RbU(SO4)2 (P63/mmc) was studied in ML-r²SCAN+U, where its energy distance to the next-lowest conduction band with the same spin orientation equals 0.0 eV. CuNbF8 (P2_1/c, #14) was studied in ML-r²SCAN+rVV10, where its transverse speed of sound equals 2.2 km/s. Within ML-r2SCAN, neutral V(Ru) in MnRu3Ga4 (I4/mmm, #139) is found to have a vacancy-induced change in total magnetic moment of 0.03 μB. Within ML-r2SCAN, Yb2Zn2Al (P4/mbm, #127) is found to have a lowest bulk plasmon energy of 13 eV. MnZr3Si8 (P4/mmm, #123) was studied in ML-r2SCAN, where its absolute spin polarisation at the Fermi level equals 0 %. Pt7V7O12H10 (P-4m2, #115) was studied in ML-r²SCAN+rVV10, where its volume per atom equals 9.5 Å³/atom. Within ML-r2SCAN, Th2Si3S (Cmcm, #63) is found to have a ρλ product along the best axis of 18 ×10⁻¹⁶ Ω m². Within ML-r²SCAN+U, Nb2CoNi6Rh3O18 (I4/mmm) is found to have a logarithmic volume derivative of the magnetic moment of 0.5. Within ML-r2SCAN, Ba2Cu3P4 (Ibam, #72) is found to have a mean imaginary dielectric constant ε₂ due to interband transitions at wavelengths of 800 to 2500 nm of 6. Within ML-r2SCAN, Co2RuInC (P4/mmm) is found to have a ħω_p (max) of 2.7 eV. Within ML-r²SCAN with spin–orbit coupling, Sr3Sn2Sb4 (C2/c, #15) is found to have an energy separation of the spin-split valence bands of 0.0 meV. KFeAs (P4/nmm, #129) was studied in ML-r²SCAN shifted to the HSE06 gap with spin–orbit coupling, where its ordinary-ray index of refraction at a wavelength of 589 nm equals 3.9.